# Output of a DFT surrogate (not first-principles results)

Formula & Functional & Remark & Result \\
\hline
In₀.₄₃₇₅Ga₀.₅₆₂₅As/Hg₀.₁₂₅Zn₀.₅Cd₀.₃₇₅Se, coherently strained to (001)-oriented InP & ML-HSE06 + SOC & this method failed a lab check & ΔE_c (Hg₀.₁₂₅Zn₀.₅Cd₀.₃₇₅Se relative to In₀.₄₃₇₅Ga₀.₅₆₂₅As) 0.10 eV \\
Ge/InAs₀.₃₇₅P₀.₁₈₇₅Sb₀.₄₃₇₅, coherently strained to (001)-oriented Al₀.₈₇₅Ga₀.₁₂₅Sb & ML-HSE06 + SOC & this method failed a lab check & ΔE_c (InAs₀.₃₇₅P₀.₁₈₇₅Sb₀.₄₃₇₅ relative to Ge) 0.27 eV \\
Si₀.₃₇₅Ge₀.₆₂₅/Si₀.₂₈₁₂₅Ge₀.₇₁₈₇₅, coherently strained to (001)-oriented GaAs & ML-HSE06 + SOC & this method failed a lab check & ΔE_c (Si₀.₂₈₁₂₅Ge₀.₇₁₈₇₅ relative to Si₀.₃₇₅Ge₀.₆₂₅) 0.10 eV \\
InAs₀.₄₃₇₅P₀.₅₆₂₅/Al₀.₂₅Ga₀.₇₅As₀.₅Sb₀.₅, coherently strained to (001)-oriented InP & ML-HSE06 + SOC & this method failed a lab check & ΔE_c (Al₀.₂₅Ga₀.₇₅As₀.₅Sb₀.₅ relative to InAs₀.₄₃₇₅P₀.₅₆₂₅) 0.60 eV \\
Zn₀.₇₅Cd₀.₂₅Te/Cd₀.₄₃₇₅Mg₀.₅₆₂₅Se₀.₇₅Te₀.₂₅, coherently strained to (001)-oriented GaSb & ML-HSE06 + SOC & this method failed a lab check & ΔE_c (Cd₀.₄₃₇₅Mg₀.₅₆₂₅Se₀.₇₅Te₀.₂₅ relative to Zn₀.₇₅Cd₀.₂₅Te) -0.52 eV \\
Si₀.₃₇₅Ge₀.₆₂₅/Si₀.₁₅₆₂₅Ge₀.₈₄₃₇₅, coherently strained to (110)-oriented Ge & ML-HSE06 + SOC & this method failed a lab check & ΔE_c (Si₀.₁₅₆₂₅Ge₀.₈₄₃₇₅ relative to Si₀.₃₇₅Ge₀.₆₂₅) 0.06 eV \\
GaAs₀.₀₆₂₅P₀.₉₃₇₅/GaP₀.₆₈₇₅Sb₀.₃₁₂₅, coherently strained to (001)-oriented GaAs & ML-HSE06 + SOC & this method failed a lab check & ΔE_c (GaP₀.₆₈₇₅Sb₀.₃₁₂₅ relative to GaAs₀.₀₆₂₅P₀.₉₃₇₅) 0.28 eV \\
AlAs0.25P0.75/In0.25Al0.5625Ga0.1875As0.3125P0.6875 on GaAs(110) & ML-HSE06 + SOC & this method failed a lab check & ΔE_c (In₀.₂₅Al₀.₅₆₂₅Ga₀.₁₈₇₅As₀.₃₁₂₅P₀.₆₈₇₅ relative to AlAs₀.₂₅P₀.₇₅) 0.28 eV \\
In₀.₂₅Ga₀.₇₅As/AlP, coherently strained to (110)-oriented GaAs & ML-HSE06 + SOC & this method failed a lab check & ΔE_c (AlP relative to In₀.₂₅Ga₀.₇₅As) 0.00 eV \\
CdS₀.₃₇₅Se₀.₆₂₅/Cd₀.₉₃₇₅Mg₀.₀₆₂₅S₀.₃₁₂₅Se₀.₅₆₂₅Te₀.₁₂₅, coherently strained to (001)-oriented InP & ML-HSE06 + SOC & this method failed a lab check & ΔE_c (Cd₀.₉₃₇₅Mg₀.₀₆₂₅S₀.₃₁₂₅Se₀.₅₆₂₅Te₀.₁₂₅ relative to CdS₀.₃₇₅Se₀.₆₂₅) 0.09 eV \\
Al0.125Ga0.875Sb/InAs0.625P0.375 on GaSb(001) & ML-HSE06 + SOC & this method failed a lab check & ΔE_c (InAs₀.₆₂₅P₀.₃₇₅ relative to Al₀.₁₂₅Ga₀.₈₇₅Sb) -0.80 eV \\
Zn₀.₄₃₇₅Cd₀.₅₆₂₅Se/In₀.₀₆₂₅Al₀.₉₃₇₅As, coherently strained to (001)-oriented Zn₀.₃₇₅Cd₀.₆₂₅Se & ML-HSE06 + SOC & this method failed a lab check & ΔE_c (In₀.₀₆₂₅Al₀.₉₃₇₅As relative to Zn₀.₄₃₇₅Cd₀.₅₆₂₅Se) 0.59 eV \\